Machine-learning estimates, not calculations

wurtzite aluminum nitride (P6_3mc), manganese-oxygen pair (Mn_Al–O_N)
functional: estimated DFT-HSE06
remark: shallow levels aren't counted
E(0/-) - E_VBM: 5.43 eV

monoclinic ZrO2 (P21/c), Mo on Zr's site next to Nb on Zr's site
functional: surrogate DFT-HSE06
remark: shallow levels aren't counted
E(2+/+) - E_VBM: 3.09 eV

monoclinic hafnium oxide, silver-calcium pair (Ag_Hf–Ca_Hf)
functional: ML-predicted DFT-HSE06
remark: shallow levels aren't counted
E(3-/4-) - E_VBM: 2.42 eV

bixbyite indium oxide, calcium-sulfur pair (Ca_In–S_O)
functional: ML-predicted DFT-HSE06
remark: shallow levels aren't counted
E(+/-) - E_VBM: 2.1 eV

theta-alumina (C2/m), silicon-tin pair (Si_Al–Sn_Al)
functional: ML-estimated DFT-HSE06
remark: shallow levels aren't counted
E(0/2-) - E_VBM: 6.3 eV

4H-silicon carbide, beryllium-selenium pair (Be_Si–Se_Si)
functional: ML-estimated DFT-HSE06
remark: shallow levels aren't counted
E(-/2-) - E_VBM: 2.97 eV

InGaZnO4 (IGZO) (P2/m), silver-hafnium pair (Ag_In–Hf_Ga), ordered arrangement of the alloy atoms
functional: ML-predicted DFT-HSE06
remark: shallow levels aren't counted
E(+/0) - E_VBM: 0.47 eV

alpha-quartz silica, fluorine-potassium pair (F_i–K_i)
functional: ML-estimated DFT-HSE06
remark: shallow levels aren't counted
E(0/2-) - E_VBM: 7.41 eV